Formula  Space group  System  Theory  Remark  Result
amorphous C65B26N9 at 2.474 g/cm³  -  -  ML-r2SCAN+rVV10  a learned potential made the glass  elastic modulus 311 GPa
C₁₀H₁₀ClNO₃  #36  -  ML-HSE06 hybrid DFT  -  predicted band gap 4.2 eV
Cu₃TaSe₃Te  #160  -  ML-r2SCAN meta-GGA  -  mean κ_lat at 300 K with no phonon–isotope scattering (r2SCAN phonon BTE) 4 W/(m K)
Y₄AgNb₇  #12  -  ML-r2SCAN meta-GGA  -  bulk elastic modulus 90 GPa
Tm₃MgIn₂Sb₄F₂  #160  -  ML-r2SCAN meta-GGA  -  ħω_p 2.3 eV
NaCaSnON(0001)  #186  from the bulk band edges  ML-r2SCAN meta-GGA  -  valence band maximum below the vacuum level 3.1 eV
bismuth  #166  isolated Te solute atom  ML-r2SCAN+rVV10  -  enthalpy of solution from the pure element -0.1 eV
Ba3Sr4O7  Immm  interstitial Ga, in the growth that favours it most  ML-r2SCAN with HSE06 band edges  further charges may be stable  midgap formation energy 1.0 eV
amorphous La–B–N (23 at.% La, 11 at.% B and 66 at.% N, ρ = 2.811 g/cm³)  -  -  ML-r2SCAN+rVV10  a learned potential made the glass  formation energy per atom (E_form) -1.1 eV per atom
Ra₂₁Li₂W₈O₄₆(001)  #1  -  ML-r2SCAN meta-GGA  -  specific surface energy 0.6 J/m2
P4/mmm TiAl(001) on P42/mnm MnF2(101)  -  -  ML-r2SCAN+rVV10 with HSE06 band edges  this method failed a lab check  Schottky barrier height for electrons 2.0 eV
Y3Cu4Ge4  C2  -  ML-r2SCAN meta-GGA  -  predicted band gap 0.0 eV
K₅BiO₅  #15  -  ML-r2SCAN meta-GGA  -  electron band mass 0.6 mₑ
Sm₃Ir₂Si₂  #63  V_Ir (q = 0), iridium-rich environment  ML-r2SCAN meta-GGA  -  ΔE_f 2.4 eV
Hf₃NbAl₂C₂  #156  -  ML-r2SCAN meta-GGA  -  predicted band gap 0.0 eV
interface of PbTiO₃ with PbHfO₃, coherently strained to (001)-oriented KTa₀.₅Nb₀.₅O₃  -  -  an ML model of a dielectric-dependent hybrid + SOC  this method failed a lab check  E_c(second layer) - E_c(first layer) 0.4 eV